Estimates for ideal, clean interfaces

* HoRh (110) [Pm-3m]/SrPd5 (11-21) [P6/mmm] interface: ML-predicted r2SCAN+rVV10 work of separation 3.05 J/m²
* R-3c LaAlO3(11-20) on Pm-3m RbCaF3(110): ML-predicted r2SCAN+rVV10 work of separation 1.31 J/m²
* calcium (111)/vanadium monoboride (111) (CrB type) interface: ML-predicted r2SCAN+rVV10 (remark: this method has passed no lab check, and failed one on pairs that react) work of separation 2.43 J/m²
* P42/mnm RuO2(110) on Fm-3m Pt(110): ML-predicted r2SCAN+rVV10 work of separation 1.99 J/m²
* Ag2GeS3 (100) [Cmc21]/zinc selenide (110) [F-43m] interface: ML-predicted r2SCAN+rVV10 work of separation 0.29 J/m²
* R-3m MoB2(10-14) on R-3m Ti5Al2C3(0001): ML-predicted r2SCAN+rVV10 work of separation 4.79 J/m²
* niobium diboride (10-11) [P6/mmm]/ruthenium dioxide (100) [P42/mnm] interface: ML-predicted r2SCAN+rVV10 work of separation 3.2 J/m²
* nickel monoaluminide (110) [Pm-3m]/YGe3 (021) [Cmcm] interface: ML-predicted r2SCAN+rVV10 work of separation 2.05 J/m²
* Pm-3m SrHg(110) on C2/m Ni3Sn4(20-1): ML-predicted r2SCAN+rVV10 work of separation 1.68 J/m²
* silver (111) [Fm-3m]/sodium nitrate (10-11) [R-3c] interface: ML-predicted r2SCAN+rVV10 (remark: this method failed a lab check: work of separation) work of separation 0.34 J/m²
* palladium monogermanide (011) [Pnma]/gold (100) [Fm-3m] interface: ML-predicted r2SCAN+rVV10 work of separation 2.26 J/m²
* Pm (0001) [P63/mmc]/strontium zinc oxide (100) [Pnma] interface: ML-predicted r2SCAN+rVV10 (remark: this method failed a lab check: work of separation) work of separation 1.93 J/m²